ML estimates for possibly hypothetical materials (not first-principles results)

ML-r2SCAN+rVV10 run on Ga2SiTe [Pmn21], (010) surface finished: ionization potential (IP) = 4.65 eV
an ML model of the study of adsorption in HSE06 (starting from r2SCAN+rVV10's structures) run on (210) GdMoRh surface [Pnma] finished: O adsorption energy (HSE06) = -2.10 eV
ML-r2SCAN+rVV10 run on Pm-3m Ti3InN(100) on I4/mmm Bi2O2Se(101) (remark: this method failed a lab check) finished: interfacial work of separation = 2.37 J m⁻²
ML-r2SCAN run on Mg7Ni35Zn33Zr [P2/m] finished: unscreened plasma frequency = 3.53 eV
ML-r2SCAN run on LiTlSeO4 [P63] (remark: without LO-TO splitting) finished: top zone-centre optical mode = 900 cm⁻¹
ML-r2SCAN run on Pb5CdS6 [Cm], (010) surface finished: ionization potential (IP) = 4.89 eV
ML-r2SCAN+rVV10 with HSE06 band edges run on YAlO3(010) (orthorhombic perovskite type) with a Re(0001) overlayer finished: electron injection barrier = 3.85 eV
ML-HSE06 run on Mn3Mo [P6_3/mmc] finished: estimated electronic band gap = 0.00 eV
ML-r2SCAN run on LiNdO6Ti2 [Pmc2_1], temperature: 300 finished: isotope-pure κ_ph at T = 300 K, averaged over directions (BTE, r2SCAN) = 4.0 W/m-K
ML-r2SCAN+rVV10 with HSE06 band edges run on P21/c As2S3(010) on P42/m La2Pd2O5(100) finished: VBM of the film relative to the substrate = 0.11 eV
ML-RPBE run on (100) BaBiSb surface [P1] finished: RPBE-calculated oxygen adsorption energy ΔE_O* = -0.24 eV
ML-HSE06 with spin–orbit coupling run on AlAs1−xSbx (x = 0.875)–In0.6875Al0.3125As0.1875P0.8125 heterointerface on a (001) GaAs substrate (remark: this method failed a lab check) finished: VBM of the first layer relative to the second layer = 1.04 eV